Properties predicted by machine learning for possibly hypothetical materials.

[ML-r2SCAN meta-GGA] trigonal Sc3Nb2Fe3Re4Pt2 [P-3m1]: CIELAB lightness L* = 80.2
[ML-r2SCAN meta-GGA] La2Pt2GeSb [P-6m2]: CIELAB lightness L* = 66.8
[ML-r2SCAN meta-GGA] monoclinic NpNi12B6MoC [Pm]: CIELAB lightness L* = 79.4
[ML-r2SCAN meta-GGA] monoclinic IrGa4Al3 [C2/m]: CIELAB lightness L* = 82.8
[ML-r2SCAN meta-GGA] orthorhombic MgAg3Ga2 [Cmmm]: CIELAB lightness L* = 89.4
[ML-r2SCAN meta-GGA] monoclinic Ca2La2Mg2TaRh2 [C2/m]: CIELAB lightness L* = 77.2
[ML-r2SCAN meta-GGA] hexagonal Mn6AlCu18Rh3 [P6_3mc]: CIELAB lightness L* = 81.9
[ML-r2SCAN meta-GGA] orthorhombic La4AgPd3 [Pmm2]: CIELAB lightness L* = 74.2
[ML-r2SCAN meta-GGA] tetragonal Au4Ge2Te [I4/mmm]: CIELAB lightness L* = 86.6
[ML-r2SCAN meta-GGA] orthorhombic Pd2Ag [Pnma]: CIELAB lightness L* = 82.1
[ML-r2SCAN meta-GGA] trigonal ZrTiCo2Ge2 [P321]: CIELAB lightness L* = 77.0
[ML-r2SCAN meta-GGA] cubic ScZrMnZn [F-43m]: CIELAB lightness L* = 73.6
[ML-r2SCAN meta-GGA] orthorhombic Ba2AgAu2Ni [Ibam]: CIELAB lightness L* = 77.3
[ML-r2SCAN meta-GGA] Ho8CuSe4S3 [I4/mmm]: CIELAB lightness L* = 70.7
[ML-r2SCAN meta-GGA] monoclinic Y4Pd2Ga5 [P2/m]: CIELAB lightness L* = 78.9
[ML-r2SCAN+rVV10] orthorhombic BaAg2TeSe4 [I222]: CIELAB lightness L* = 67.4